Within ML-r2SCAN+rVV10, Cd2GeSiAs4 (space group I-4) is found to have a v$_{m}$ of 2.75 km s⁻¹.
PdZn$_{2}$O$_{4}$ (space group P4$_{1}$22) was studied in ML-r2SCAN meta-GGA, where its v$_{m}$ equals 3.44 km s⁻¹.
Within ML-r2SCAN meta-GGA, Ag$_{5}$Y$_{4}$Ca (space group P4/mmm) is found to have a v$_{m}$ of 2.30 km s⁻¹.
Within ML-r2SCAN+rVV10, Ti$_{12}$H$_{20}$N$_{12}$Na$_{2}$NiO$_{18}$ (space group P$\bar{1}$) is found to have a v$_{m}$ of 3.58 km s⁻¹.
Within ML-r2SCAN meta-GGA, Sn$_{3}$Sc$_{10}$As$_{3}$ (space group P$\bar{6}$2m) is found to have a v$_{m}$ of 3.77 km s⁻¹.
C10H22Br2Nb4O2 (space group P-1) was studied in ML-r2SCAN+rVV10, where its v$_{m}$ equals 1.88 km s⁻¹.
As$_{10}$CaSn$_{12}$ (space group I$\bar{4}$3m) was studied in ML-r2SCAN meta-GGA, where its v$_{m}$ equals 2.15 km s⁻¹.
Within ML-r2SCAN meta-GGA, ZnPdCaGe$_{2}$ (space group I$\bar{4}$m2) is found to have a v$_{m}$ of 2.73 km s⁻¹.
Within ML-r2SCAN meta-GGA, SrMg2Ag4Sn6Pd4 (space group Cmc21) is found to have a v$_{m}$ of 2.09 km s⁻¹.
Ga$_{2}$Co$_{2}$LaB (space group P4/mmm) was studied in ML-r2SCAN meta-GGA, where its v$_{m}$ equals 3.73 km s⁻¹.
ZrGe$_{8}$Mo$_{7}$P$_{16}$ (space group P$\bar{1}$) was studied in ML-r2SCAN meta-GGA, where its v$_{m}$ equals 4.59 km s⁻¹.
Within ML-r2SCAN meta-GGA, Sn$_{3}$Zn$_{6}$Sr$_{2}$ (space group P$\bar{6}$2m) is found to have a v$_{m}$ of 2.44 km s⁻¹.